# Surrogate-model predictions for possibly hypothetical materials

Formula & Space group & System & Theory & Remark & Result \\
\hline
MoCu$_{3}$La$_{4}$O$_{12}$ & P6$_{3}$/mmc, no. 194 & - & ML-r2SCAN+U & - & shear modulus 47.7 GPa \\
SrCa2SnTe4 & I4/mmm & (211) surface & ML-r2SCAN & - & OH adsorption energy (r2SCAN) -0.01 eV \\
monolayer PdSe$_{2}$/Ag(111) interface & - & - & ML-r2SCAN+rVV10 with HSE06 band edges & this method failed a lab check & electron injection barrier 0.72 eV \\
Yb$_{3}$Fe$_{6}$SiP$_{6}$Rh$_{7}$ & P2$_{1}$/m, no. 11 & - & ML-r2SCAN & - & ω$_{p}$ 1.46 eV \\
V$_{3}$Ge in contact with α-Ga$_{2}$O$_{3}$(0001) & - & - & ML-r2SCAN with HSE06 band edges & this method failed a lab check & electron injection barrier 0.41 eV \\
Ga$_{3}$CaLiN$_{4}$ & P2/m, no. 10 & - & ML-r2SCAN & - & shear modulus 91 GPa \\
amorphous W$_{0.05}$Si$_{0.42}$C$_{0.22}$H$_{0.31}$ (1.983 g/cm3) & - & - & ML-r2SCAN+rVV10 & a learned potential made the glass & formation energy per atom 0.11 eV/atom \\
Ti$_{9}$Mg$_{2}$N$_{10}$ & I4/mmm, no. 139 & (103)-oriented surface & ML-r2SCAN & - & work function Φ 2.75 eV \\